Estimated by a model fitted to DFT

Within estimated DFT-HSE06, the ($\mathrm{Y_{In}}$–$\mathrm{Na_{In}}$) defect complex in bixbyite In$_2$O$_3$ in No. 206 is found to have a binding energy (positive if they attract) (Na_In(-2) + Y_In(0) → Na_In–Y_In(-2)) of 0.04 eV. The ($\mathrm{Mg_{Al}}$–$\mathrm{Li_{Al}}$) defect complex in theta-Al$_2$O$_3$ was studied in surrogate DFT-HSE06 (remark: shallow levels aren't counted), where its transition level above valence band (0/-1) equals 1.05 eV. Al on Ga's site next to Sr on Ga's site in β-Ga2O3 in C2/m was studied in ML-estimated DFT-HSE06, where its binding energy (positive if they attract) (between neutral defects) equals 0.13 eV. The ($\mathrm{H_{i}}$–$\mathrm{F_{i}}$) defect complex in polar orthorhombic HfO$_2$ in No. 29 was studied in ML-DFT-HSE06, where its binding energy (positive if they attract) (Fermi level at mid-gap) equals 0.56 eV. Within ML-estimated DFT-HSE06, the ($\mathrm{O_{i}}$–$\mathrm{Na_{i}}$) defect complex in α-quartz SiO$_2$ is found to have a binding energy (positive if they attract) (Na_i(+1) + O_i(-1) → Na_i–O_i(0)) of 1.59 eV. Vacancy-mediated nitrogen diffusion on the silicon sublattice in SiC in No. 186 (4H, net charge 0) was studied in estimated DFT-r2SCAN, where its migration barrier equals 6.55 eV. The ($\mathrm{Re_{In}}$–$\mathrm{Ca_{In}}$) defect complex in InGaZnO$_4$ in No. 10 (modeled as an ordered alloy) was studied in estimated DFT-HSE06, where its binding energy (positive if they attract) (Ca_In(-1) + Re_In(+4) → Ca_In–Re_In(+3)) equals 1.32 eV. The ($\mathrm{Se_{Si}}$–$\mathrm{Ag_{Si}}$) defect complex in diamond cubic Si was studied in ML-predicted DFT-HSE06 (remark: shallow levels aren't counted), where its transition level above valence band (+2/+1) equals 0.02 eV. The ($\mathrm{N_{i}}$–$\mathrm{Li_{i}}$) defect complex in alpha-GaN was studied in ML-estimated DFT-HSE06 (remark: shallow levels aren't counted), where its transition level above valence band (+1/0) equals 1.72 eV. The ($\mathrm{Sn_{Zr}}$–$\mathrm{Hf_{Zr}}$) defect complex in monoclinic ZrO$_2$ was studied in ML-DFT-HSE06, where its binding energy (positive if they attract) (Hf_Zr(0) + Sn_Zr(0) → Hf_Zr–Sn_Zr(0)) equals 0 eV. P on Sn's site next to a vacancy of Sn in rutile SnO2 in P42/mnm was studied in ML-estimated DFT-HSE06, where its binding energy (positive if they attract) (P_Sn(+1) + v_Sn(0) → P_Sn–v_Sn(+1)) equals 1.27 eV. The ($\mathrm{Ti_{Al}}$–$\mathrm{Sr_{Al}}$) defect complex in 2H-AlN was studied in ML-predicted DFT-HSE06 (remark: shallow levels aren't counted), where its transition level below conduction band (0/-1) equals 1.4 eV.